Neural-network predictions for possibly hypothetical materials (not simulated directly).

ML-HSE06 run on hexagonal Rb6HgS4 (space group P63mc) finished: optical permittivity ε_opt = 3.54
ML-HSE06 run on rhombohedral GaSbO3 (space group R-3) finished: optical permittivity ε_opt = 3.76
ML-r²SCAN run on monoclinic BiCdGaS3 (space group Cm) finished: optical permittivity ε_opt = 7.83
ML-r²SCAN run on triclinic C10H17N7O2 (space group P-1) finished: optical permittivity ε_opt = 2.73
ML-HSE06, on the structure from r2SCAN+U run on triclinic Li2CuPdO4 (space group P-1) finished: optical permittivity ε_opt = 5.59
ML-r²SCAN run on orthorhombic Hf2As2O9 (space group Cmcm) finished: high-frequency dielectric constant ε_∞ (r2SCAN) = 3.36
ML-r²SCAN run on monoclinic bismuth orthoniobate (space group C2/c) finished: optical permittivity ε_opt = 6.10
ML-HSE06 run on triclinic Sc3(GaO3)S3 (space group P-1) finished: optical permittivity ε_opt = 5.73
ML-r²SCAN run on trigonal LiYBaAs2 (space group P3m1) finished: high-frequency dielectric constant ε_∞ (r2SCAN) = 9.6
ML-r²SCAN run on monoclinic La3CoO6 (space group P21) finished: optical permittivity ε_opt = 4.81
ML-r2SCAN+U and HSE06 run on triclinic CuSc2O6 (space group P-1) finished: optical permittivity ε_opt = 5.48
ML-r²SCAN run on orthorhombic Na3AuH4 (space group Pmn21) finished: optical permittivity ε_opt = 3.97
ML-r²SCAN run on Ca2MgO3 (space group Immm) finished: high-frequency dielectric constant ε_∞ (r2SCAN) = 3.43
ML-r²SCAN run on trigonal ZnZrN2 (space group P3m1) finished: high-frequency dielectric constant ε_∞ (r2SCAN) = 7.81
ML-HSE06 run on monoclinic BiLaS3 (space group P21/m) finished: optical permittivity ε_opt = 8.6
ML-r2SCAN and r2SCAN+rVV10 run on monoclinic KTlHgS2 (space group P2/c) finished: optical permittivity ε_opt = 5.70
ML-r²SCAN run on KNaO (space group Cmme) finished: optical permittivity ε_opt = 2.89
ML-r2SCANh run on monoclinic Mg2SiS4 (space group P21/m) finished: optical permittivity ε_opt = 4.51
ML-r2SCAN and r2SCAN+rVV10 run on rhombohedral Bi2Te2O (space group R-3m) finished: optical permittivity ε_opt = 16.5
ML-r²SCAN run on monoclinic YCuI4 (space group C2/m) finished: high-frequency dielectric constant ε_∞ (r2SCAN) = 4.64
ML-HSE06 run on monoclinic ordered Mg0.6Zn0.4O (space group C2/m) finished: optical permittivity ε_opt = 3.47
ML-r²SCAN run on tetragonal MgBeIn2S7 (space group P-4m2) finished: high-frequency dielectric constant ε_∞ (r2SCAN) = 5.73
ML-r²SCAN run on orthorhombic K2Mg3Te4 (space group C222) finished: optical permittivity ε_opt = 4.64
ML-r2SCAN and HSE06 run on cubic Sb12SiO20 (space group I23) finished: optical permittivity ε_opt = 4.98